## Cs<sub>2</sub>BaNb<sub>2</sub>O<sub>7</sub> (Aem2)
ML-hybrid DFT (HSE06) results
electronic contribution to the polarizability: 23.7 Å³ per formula unit